Estimates, from a fitted model

For each compound: ML-estimated elastic constant C44 [GPa]; ML-estimated elastic modulus [GPa]; ML-estimated heat of formation [eV per atom]; ML-estimated thermal conductivity [W/(m K)]; ML-estimated bulk modulus K [gigapascals]
NaBrO2 (P42/ncm) is 9.3, 31, -0.76, 1.65, 24.7
Ca2.99Mg0.01Fe1.9Al0.1Si3O12 is 82, 220, -3.00, 7.2, 156
GaSiNi2 is 89, 130, -0.44, 27.0, 168
SrSi2H2Pb2O8 is 30.9, 78, -2.25, 1.30, 59
Rh0.9Cr0.1 is 184, 360, -0.05, 79, 253
Ti(WO4)2 is 28.7, 90, -2.46, 3.70, 79
FeCu3 is 79, 140, 0.08, 77, 136
TaCa2DyO6 is 84, 200, -3.50, 2.36, 150
NiBrF is 10.2, 49, -1.42, 4.39, 34.1
Mo3Sb5.95Te1.05 is 71, 150, -0.16, 3.75, 112
Ni3AlH9 is 46.6, 120, -0.05, 23.5, 92
Er0.9Ce0.1Au is 35.6, 80, -0.87, 13.3, 94
Sn2Fe2C3 is 46.6, 150, 0.34, 8.9, 112
Zn0.85Ba0.15S is 27.9, 79, -1.23, 1.52, 62
ZrC0.9306F0.0094 is 162, 400, -1.08, 35.7, 223
EuTi0.6Nb0.4O3 is 89, 220, -3.35, 3.07, 170
Cu4ZnZr is 70, 170, -0.20, 18.8, 134
PdRh2 is 137, 280, 0.02, 106, 241
BaTlF3 is 12.2, 37, -3.13, 1.03, 34.3
Zn3Mg is 28.8, 90, -0.10, 57, 63
Y4MnAl6Ge6 is 51, 120, -0.58, 12.3, 85
Pd0.4Cu0.6 is 77, 130, -0.13, 179, 156
AlSr2AsO6 is 147, 280, -2.86, 6.4, 183
AlY3 is 31.5, 74, -0.31, 8.4, 52